Q: What does ML-r2SCAN give for a neutral sulfur-site vacancy (V_S) in Cs4Hg3Cd3Te6S2 [No. 5] (S-rich)?
A: The formation energy is 1.84 eV.

Task: estimate the ML-HSE06 result for a chlorine atom occupying an oxygen lattice site (Cl_O) in TlSeO4 [No. 12] (remark: further charges may be stable).
Answer: ε(+1/0) − Ev 1.99 eV

Q: What does ML-r2SCAN give for Na4CuAuP2 [C2/m] (at 300 K)?
A: The lattice thermal conductivity without isotope scattering is 1.74 W/(m·K).

Q: What does an ML model of the study of a defect (r2SCAN+rVV10, against HSE06's band edges, with one trapped carrier's self-interaction removed) give for an aluminum atom occupying a zinc lattice site (Al_Zn) in magnesium zinc selenide MgZnSe2 [No. 31] (remark: further charges may be stable)?
A: The energy of formation of the defect with the Fermi energy at the gap centre, in the growth limit that favours it is -0.36 eV.

Q: What does ML-r2SCAN give for Ca4V2O9 [P2/m]?
A: The CBM effective mass is 8.5 m_e.

Task: estimate the ML-r2SCAN result for a dilute Ru solute in Pt [Fm-3m].
Answer: enthalpy of solution from the pure element -0.08 eV

Q: What does ML-r2SCAN with HSE06's shift give for amorphous Zr53Al39Y5Hf3 oxide (remark: a learned potential made the glass; this method failed a lab check)?
A: The estimated Tauc band gap is 5.33 eV.

Task: estimate the ML-r2SCAN+rVV10 result for the thallium gadolinium sulfide Tl9GdS6 [No. 87].
Answer: hole mass 0.50 m_e

Q: What does ML-r2SCAN+rVV10 give for amorphous Ag68W32 oxide (remark: a learned potential made the glass)?
A: The Young's modulus is 49.1 GPa.

Task: estimate the ML-r2SCAN result for the barium hafnium selenide BaHfSe3 [No. 185].
Answer: high-frequency relative permittivity 7.78

Task: estimate the ML-r2SCAN with HSE06 band edges result for ErGa2 on CdSe(10-10) (remark: this method failed a lab check; 4f levels left out).
Answer: electron Schottky barrier -0.33 eV

Q: What does ML-r2SCAN on a learned potential's paths give for Si_i migration in TiSi (titanium monosilicide) [No. 63] (path: the easiest)?
A: The activation energy for migration is 0.86 eV.

Q: What does ML-r2SCAN give for PdCu3 in contact with AlP(001)?
A: The interfacial energy per unit area (γ_int) is 0.72 J m-2.

Q: What does ML-r2SCAN+rVV10 give for a (113)-oriented surface of aluminum telluride AlTe3 [No. 129]?
A: The electron work function is 4.88 eV.

Task: estimate the ML-r2SCAN+rVV10 result for RbYSiS4 [No. 19] (T = 300 K).
Answer: lattice thermal conductivity without isotope scattering 1.09 W/(m·K)

Task: estimate the ML-r2SCAN with HSE06 band edges result for CaGe in contact with ZnO(10-10) (remark: this method failed a lab check).
Answer: electron Schottky barrier -0.33 eV